Estimates, from a fitted model

For each compound: ML-estimated band gap [electron volts]; ML-estimated enthalpy of formation ΔH_f [eV/atom]
Gd1.29Sb0.71YO4Cl: 3.45, -3.1
K4TiSe4: 2.25, -1.4
tetragonal AgEr0.27Ga0.73S1.82Te0.18 (I-42d): 2.30, -0.80
In0.1Ga0.9As: 1.26, -0.39
Cs2AgBiBr2.83I3.17: 2.06, -1.1
SrCu2Se2: 2.00, -1.0
NaYC4S8: 2.82, -0.47
Na3Ga3Ge7S20: 3.21, -0.76
AgMg1.6Sr0.4InTe4: 1.41, -0.72
HgNd1.6Bi0.4O4: 2.98, -2.5
Gd0.92Eu0.08H3O3: 5.61, -2.1
SrAl2SnS6: 2.78, -1.3
K2HgZnCl6: 3.92, -1.6
Mg2SnSe4: 1.77, -1.0
Sn2SbS1.43Se0.57I3: 1.55, -0.39
Cu1.47Ag0.53ZnSnS4: 1.49, -0.56